ZnSO₃ (Pnma) / ML-r2SCAN meta-GGA / electron band mass: 1.02 m₀
tetragonal Zr₂Si(101)/monoclinic MgV₂O₆(001) / ML-r2SCAN+rVV10 with HSE06 band edges (remark: this method failed a lab check) / n-type Schottky barrier height: 0.55 eV
MgCaBaP₂ (Cmc2₁) / ML-r2SCAN+rVV10 / electron band mass: 0.40 m₀
(132)-oriented SrTe₂C₂N₂ surface (C2/c) / ML-r2SCAN meta-GGA / IP: 5.93 eV
Sc18Mo2O30(SO6) (P21/c), at 300 K / ML-r2SCAN meta-GGA / κ_lat without phonon-isotope scattering: 3.08 W/(m K)
silver gallium disulfide (I4̄2d), Agᵢ, growth conditions most conducive to defect formation / ML-r2SCAN with HSE06 band edges (remark: further charges may be stable) / formation energy ΔEf with the Fermi level at the center of the bandgap: 1.27 eV
WB4 (P63/mmc), (10-12) surface / ML-r2SCAN meta-GGA / surface energy γ: 3.17 J m⁻²
P in Ti at 650 K / ML-r2SCAN meta-GGA / free energy of grain boundary segregation: -0.67 eV